Estimated by a model fitted to DFT

ML-r2SCAN+rVV10 run on TiSi2(021) [Cmcm] with a MoC(10-10) [P-6m2] overlayer finished: work per unit area to separate the interface into two free surfaces = 3.35 J/m²
ML-r2SCAN+rVV10 run on P63mc CuI(10-10) on Fm-3m PbS(100) finished: work per unit area to separate the interface into two free surfaces = 0.36 J/m²
ML-r2SCAN+rVV10 run on RbDyS2(11-20) [R-3m] with a CdF2(111) [Fm-3m] overlayer finished: work per unit area to separate the interface into two free surfaces = 1.05 J/m²
ML-r2SCAN+rVV10 run on Cu(110) [Fm-3m] with a Fe(111) [Im-3m] overlayer finished: work per unit area to separate the interface into two free surfaces = 3.96 J/m²